Estimated by a model fitted to DFT

tetragonal zirconium(IV) oxide, Ag_i diffusion, q=0; ML-predicted r²SCAN; migration barrier: 1.27 eV
zinc-blende boron monoarsenide, H_i diffusion, q=-1; ML-predicted r²SCAN; migration barrier: 1.1 eV
bulk 2H-tungsten(IV) sulfide, Mo_i diffusion, q=+1; ML-r²SCAN; migration barrier: 1.17 eV
HfSiO4 (I41/amd), Ag migration by the interstitial mechanism, zircon-type, charge +2; estimated r²SCAN; migration barrier: 0.29 eV
SiC (F-43m), Ta migration by the vacancy mechanism, 3C, on Si's site, paired with a vacancy of Si, charge 0; ML-predicted r²SCAN; migration barrier: 4.54 eV
rock-salt magnesium monoxide, S_i diffusion, q=-2; surrogate HSE; migration barrier: 1.63 eV
zinc-blende aluminium arsenide, migration of the W_Al–V_Al pair, q=0; ML-estimated HSE; migration barrier: 2.17 eV
LiTaO3 (R3c), Mn migration by the interstitial mechanism, rhombohedral, charge 0; ML-predicted r²SCAN; migration barrier: 0.91 eV